Estimates for ideal, clean interfaces

SrSe(100) [Fm-3m] on a WS2(0001) [P63/mmc] substrate
functional: ML-r2SCAN+rVV10
work of separation: 0.3 J/m^2

Ca(001) on YAlO3(010) (orthorhombic perovskite structure)
functional: ML-r2SCAN+rVV10
remark: this method failed a lab check: a work of adhesion's change between two substrates
work of separation: 2.7 J/m^2

P21/c Co2Al9(001) on Fm-3m SrS(100)
functional: ML-r2SCAN+rVV10
remark: this method failed a lab check: work of separation
work of separation: 1 J/m^2

TaO2(110) [P42/mnm] on a Ba2HfS4(001) [I4/mmm] substrate
functional: ML-r2SCAN+rVV10
remark: this method failed a lab check: work of separation
work of separation: 1.1 J/m^2

ZrTe3(10-1) [P21/m] on a Mo2N(101) [I41/amd] substrate
functional: ML-r2SCAN+rVV10
work of separation: 2.6 J/m^2

Pnma Co2Si(001) on P2/c MgWO4(110)
functional: ML-r2SCAN+rVV10
remark: this method failed a lab check: work of separation
work of separation: 1.3 J/m^2

BeO(10-10) [P63mc] on a TeO3(11-20) [R-3c] substrate
functional: ML-r2SCAN+rVV10
work of separation: 1.4 J/m^2

P63/m Nb3Se4(10-10) on Fm-3m PrH2(111)
functional: ML-r2SCAN+rVV10
work of separation: 1.4 J/m^2

Rh(100) [Fm-3m] on a TbNiSb(110) [F-43m] substrate
functional: ML-r2SCAN+rVV10
remark: this method failed a lab check: work of separation
work of separation: 3.6 J/m^2

NdSb(100) [Fm-3m] on a CoSi2(111) [Fm-3m] substrate
functional: ML-r2SCAN+rVV10
work of separation: 1.8 J/m^2

VTc(111) [Pm-3m] on a ScGe(001) [Cmcm] substrate
functional: ML-r2SCAN+rVV10
work of separation: 3.7 J/m^2

Fm-3m K2Te(111) on P-3m1 SrMg2Bi2(0001)
functional: ML-r2SCAN+rVV10
work of separation: 0.4 J/m^2

Ir(100) [Fm-3m] on a ZrSi2(021) [Cmcm] substrate
functional: ML-r2SCAN+rVV10
work of separation: 5.1 J/m^2

P63/mmc PtSb(10-10) on P63/mcm Zr5Ge3(10-10)
functional: ML-r2SCAN+rVV10
work of separation: 2.9 J/m^2

Ni2B(101) [I4/mcm] on a CsPbBr3(010) [Pnma] substrate
functional: ML-r2SCAN+rVV10
remark: this method failed a lab check: work of separation
work of separation: 1.2 J/m^2

In(001) [I4/mmm] on a TaO2(101) [P42/mnm] substrate
functional: ML-r2SCAN+rVV10
work of separation: 1.1 J/m^2

HoTl(110) [Pm-3m] on a Ru2Si(010) [Pnma] substrate
functional: ML-r2SCAN+rVV10
work of separation: 3.3 J/m^2

NbP(101) [I41md] on a SrCO3(001) [Pnma] substrate
functional: ML-r2SCAN+rVV10
remark: this method failed a lab check: work of separation
work of separation: 0.8 J/m^2

PtS(001) [P42/mmc] on a CdS(11-20) [P63mc] substrate
functional: ML-r2SCAN+rVV10
work of separation: 0.9 J/m^2

LiPd(0001) [P-6m2] on an AlPO4(0001) [P3121] substrate
functional: ML-r2SCAN+rVV10
remark: this method failed a lab check: work of separation
work of separation: 2.2 J/m^2

AlGaAs2(100) [P-4m2] [zincblende (110)] on an Ag2GeS3(100) [Cmc21] substrate
functional: ML-r2SCAN+rVV10
work of separation: 0.5 J/m^2

CoGa(110) [Pm-3m] on a BaTiO3(110) [P4mm] substrate
functional: ML-r2SCAN+rVV10
remark: this method failed a lab check: work of separation
work of separation: 1.1 J/m^2

BaSi2O5(100) [Pnma] on a ZnS(0001)A [P63mc] [4H polytype] substrate
functional: ML-r2SCAN+rVV10
work of separation: 0.2 J/m^2

Cmcm VB(001) on P212121 GeF2(100)
functional: ML-r2SCAN+rVV10
remark: this method failed a lab check: work of separation
work of separation: 1.8 J/m^2